Surrogate-model predictions

Compound  Case  Theory  Migration energy [eV]
SiC  Mo on interstitial sites in charge state +2, 3C  surrogate r2SCAN  2.52